zirconium(IV) carbide (Fm-3m, no. 225), (100) facet / ML-DFT-LDA / work function φ 4.36 eV
Cs2Rb3NaCa2F10 (R3m, no. 160) / ML-HSE06 hybrid DFT / high-frequency dielectric constant ε∞ 2.04
CsCr3F9 (P6/mmm, no. 191) / ML-r²SCAN+U / intraband plasma frequency 1.75 eV
Bi3InSn2Se8 (C2/m), Zr on Bi's site / ML-HSE06 hybrid DFT (remark: further charges may be stable) / charge-state transition level (0/+1) referenced to the VBM 0.63 eV
amorphous Al79Zr14Nb7 oxide / ML-r²SCAN+rVV10 (remark: a learned potential made the glass) / per-atom formation energy -3.26 eV per atom
Ba2Te2O5 (P-1, no. 2) / ML-HSE06 hybrid DFT / high-frequency dielectric constant ε∞ 3.78
Ag2BiSbTe3O13 (P-1) / ML-r2SCAN meta-GGA / high-frequency dielectric constant ε∞ 4.81
HfRu on Si(001), with segregated Sb / ML-r²SCAN with HSE06 band edges (remark: this method failed a lab check) / n-type SBH 0.31 eV